Estimated by a model fitted to DFT

Calculations on cubic SnF3(100) grown on orthorhombic Ag2GeS3(010) with ML-r2SCAN+rVV10 yield an ideal work of separation of 0.44 J/m2.
Calculations on rhombohedral PdCoO2(0001) grown on hexagonal AuSn(0001) with ML-r2SCAN+rVV10 yield an ideal work of separation of 3.36 J/m2.
With ML-r2SCAN+rVV10, we obtain for I4/mcm Hf2Ge(101) on I4/mmm TiH2(101) an ideal work of separation of 2.27 J/m2.
With ML-r2SCAN+rVV10, we obtain for P21/c Co2Al9(101) on Imma MgB7(001) (remark: this method failed a lab check: work of separation) an ideal work of separation of 3.09 J/m2.
Calculations on R-3m HgIn(01-12) on P4/mmm K2PtCl4(001) with ML-r2SCAN+rVV10 (remark: this method failed a lab check: work of separation) yield an ideal work of separation of 0.27 J/m2.
With ML-r2SCAN+rVV10, we obtain for hexagonal Sr(0001) grown on monoclinic NdCuS2(001) (remark: this method failed a lab check: work of separation) an ideal work of separation of 1.34 J/m2.
With ML-r2SCAN+rVV10, we obtain for orthorhombic BaPd(010) grown on tetragonal HgCdTe2(001) [zincblende (100)] (remark: this method failed a lab check: work of separation) an ideal work of separation of 1.47 J/m2.
Calculations on Pnma HfSi(210) on C2/c BiVO4(010) with ML-r2SCAN+rVV10 (remark: this method failed a lab check: work of separation) yield an ideal work of separation of 1.73 J/m2.
Calculations on R-3m PtCoO2(0001) on Pnma SrZnO2(001) with ML-r2SCAN+rVV10 (remark: this method failed a lab check: work of separation) yield an ideal work of separation of 2.72 J/m2.
With ML-r2SCAN+rVV10, we obtain for cubic YIr2(111) grown on hexagonal GaN(0001)B (remark: this method failed a lab check: work of separation) an ideal work of separation of 4.56 J/m2.
Calculations on TiO2(101) [P42/mnm] grown on tetragonal InPS4(100) with ML-r2SCAN+rVV10 yield an ideal work of separation of 0.36 J/m2.
With ML-r2SCAN+rVV10, we obtain for cubic Nb3Te(111) grown on cubic Ag(111) an ideal work of separation of 2.35 J/m2.
With ML-r2SCAN+rVV10, we obtain for tetragonal CuAl2(110) grown on hexagonal Be(0001) an ideal work of separation of 2.19 J/m2.
Calculations on cubic Nb3Ge(100) grown on orthorhombic SrCO3(101) with ML-r2SCAN+rVV10 (remark: this method failed a lab check: work of separation) yield an ideal work of separation of 1.36 J/m2.
With ML-r2SCAN+rVV10, we obtain for tetragonal Gd2BiO2(101) grown on cubic ScPt3(110) an ideal work of separation of 2.28 J/m2.
With ML-r2SCAN+rVV10, we obtain for tetragonal Y2BiO2(101) grown on hexagonal RhTe(10-10) an ideal work of separation of 0.78 J/m2.
With ML-r2SCAN+rVV10, we obtain for hexagonal NbN(10-10) grown on rhombohedral NiS(11-20) an ideal work of separation of 0.95 J/m2.
Calculations on monoclinic TaSb2(20-1) grown on cubic Pd(111) with ML-r2SCAN+rVV10 yield an ideal work of separation of 2.93 J/m2.
Calculations on a Ce(111)/TiSi-ended Ti5Si3(0001) (Mn5Si3 structure) stack with ML-r2SCAN+rVV10 (remark: this method has passed no lab check, and failed one on pairs that react) yield an ideal work of separation of 2.72 J/m2.
Calculations on Pnma Ru2Si(010) on Pm-3m LaPd3(110) with ML-r2SCAN+rVV10 yield an ideal work of separation of 3.49 J/m2.
Calculations on monoclinic HfTe3(001) grown on cubic Ta(100) with ML-r2SCAN+rVV10 yield an ideal work of separation of 2.59 J/m2.
Calculations on cubic Na(111) grown on rhombohedral Th3N4(0001) with ML-r2SCAN+rVV10 (remark: this method failed a lab check: work of separation) yield an ideal work of separation of 0.6 J/m2.
With ML-r2SCAN+rVV10, we obtain for W(110) [Pm-3n] grown on tetragonal Ba3SiO5(001) (remark: this method failed a lab check: work of separation) an ideal work of separation of 1.47 J/m2.
With ML-r2SCAN+rVV10, we obtain for a Ga(010)/MgB-ended MgB2(10−14) (aluminium diboride structure) stack (remark: this method has passed no lab check, and failed one on pairs that react) an ideal work of separation of 2.05 J/m2.
With ML-r2SCAN+rVV10, we obtain for a Na(110)/CoSi(110) (FeSi structure) stack (remark: this method has passed no lab check, and failed one on pairs that react) an ideal work of separation of 1.5 J/m2.
Calculations on hexagonal Hf(10-10) grown on rhombohedral KLuS2(0001) with ML-r2SCAN+rVV10 (remark: this method failed a lab check: work of separation) yield an ideal work of separation of 0.28 J/m2.
With ML-r2SCAN+rVV10, we obtain for Fd-3m Pd13Te3(111) on Fm-3m Li2Te(111) (remark: this method failed a lab check: work of separation) an ideal work of separation of 1.38 J/m2.
With ML-r2SCAN+rVV10, we obtain for monoclinic HfO2(11-1) grown on tetragonal Na2HgO2(001) an ideal work of separation of 0.74 J/m2.
Calculations on monoclinic SrBi2O4(100) grown on cubic BaSnO3(100) with ML-r2SCAN+rVV10 yield an ideal work of separation of 0.68 J/m2.
Calculations on tetragonal Zr2Ni(110) grown on orthorhombic OsSb2(110) with ML-r2SCAN+rVV10 (remark: this method failed a lab check: work of separation) yield an ideal work of separation of 3.16 J/m2.
With ML-r2SCAN+rVV10, we obtain for tetragonal ZnCN2(110) grown on tetragonal BaTiO3(110) an ideal work of separation of 0.85 J/m2.
Calculations on orthorhombic NiB(010) grown on cubic CuS2(100) with ML-r2SCAN+rVV10 yield an ideal work of separation of 1.17 J/m2.